Calculated results with some random noise added

approximate hybrid DFT (HSE06) run on theta-Al2O3 [C2/m], N on O's site next to a vacancy of Al (remark: N_O–v_Al can rearrange into a lower defect) finished: E(+1/0) - E_VBM = 3.17 eV
approximate hybrid DFT (HSE06) run on wurtzite GaN [P63mc], Fe on Ga's site next to interstitial Ga (remark: Fe_Ga–Ga_i(+3) has rearranged away from the named sites; Fe_Ga–Ga_i(+2) has rearranged away from the named sites) finished: E(+3/+2) - E_VBM = 0.06 eV
approximate hybrid DFT (HSE06) run on w-aluminum nitride, H interstitial neighboring a N self-interstitial (Hᵢ–Nᵢ) finished: E(+1/0) - E_VBM = 1.74 eV
approximate hybrid DFT (HSE06) run on monoclinic hafnium oxide, S atom occupying an O lattice site (S_O) (remark: S_O(+8) may not be converged; the host may rearrange around S_O(+6); S_O(+6) may not be converged) finished: E(+8/+6) - E_VBM = 0.18 eV
approximate hybrid DFT (HSE06) run on HfZrO₄ (HZO) [Pc], C atom occupying an O lattice site neighboring a La atom occupying a Zr lattice site (C_O–La_Zr), ordered alloy finished: E(−1/−3) - E_VBM = 4.24 eV
approximate hybrid DFT (HSE06) run on 4H-silicon carbide, Cl atom occupying a C lattice site neighboring a Mg atom occupying a Si lattice site (Cl_C–Mg_Si) (remark: at or just beyond a band edge in HSE06) finished: E(+2/+1) - E_VBM = -0.03 eV